Rough figures, taken from calculations and perturbed at random.

The approximate r²SCAN with HSE06 band edges number for the ΦBn of AlGaAs2(001) with an YGa2 overlayer (remark: this method failed its lab check) is about 1.0 eV.
For cadmium sulfide (0001) with a V3Pd overlayer (remark: this method failed its lab check), the approximate r²SCAN with HSE06 band edges ΦBn is about -0.16 eV.
This section concerns AgMg(110) bonded to calcium fluoride (110), whose ΦBn in approximate r²SCAN+rVV10 with HSE06 band edges is 2.7 eV.
With exchange and correlation described by approximate r²SCAN+rVV10 with HSE06 band edges, the ΦBn for the zirconium silicon selenide/ML MoSi2N4 junction (remark: this method failed a lab check: a barrier's change between two contacts, against spectra) is about 1.3 eV.
For reference, the approximate r²SCAN with HSE06 band edges ΦBn for AlGaN2(0001) with an YRh5 overlayer (remark: this method failed its lab check) is about 1.97 eV.
For amorphous Pr0.6Ge0.4O1.7 on GaN (remark: a learned potential made the glass; this method failed a lab check: barrier for electrons; 4f levels left out), the conduction band offset Ec(Pr0.6Ge0.4O1.7) − Ec(GaN) at the approximate r²SCAN with hybrid band edges level of theory is 1.40 eV.
The approximate r²SCAN+rVV10 with HSE06 band edges data give the ΦBn for gold(001) bonded to lithium metasilicate (100) as 4.2 eV.
In the case of cubic zinc telluride (110) covered by tetragonal niobium arsenide (101) (remark: this method failed a lab check: a barrier's change between two metals on one substrate), the ΦBn from approximate r²SCAN+rVV10 with HSE06 band edges is 0.92 eV.
When aluminum nitride (0001) with an AuCu3 overlayer (remark: this method failed its lab check) is treated with approximate r²SCAN with HSE06 band edges, the ΦBn is 2.88 eV.
The short answer is that the approximate r²SCAN with HSE06 band edges ΦBn for 4H-SiC(000-1) with a cobalt disilicide overlayer (remark: this method failed its lab check) is 1.54 eV.
Q: What is the approximate r²SCAN+rVV10 with HSE06 band edges ΦBn for copper(111) bonded to BaO-terminated barium titanate (001)? A: 2.4 eV.
The approximate r²SCAN+rVV10 with HSE06 band edges result for the ΦBn of the nickel monoaluminide (110)/ML hafnium diselenide junction (remark: this method failed a lab check: a barrier's change between two contacts, against spectra) is about 0.16 eV.
When rhombohedral yttrium oxyfluoride (0001) covered by cubic lithium(111) (remark: this method failed a lab check: a barrier's change between two metals on one substrate) is treated with approximate r²SCAN+rVV10 with HSE06 band edges, the ΦBn is about 0.84 eV.
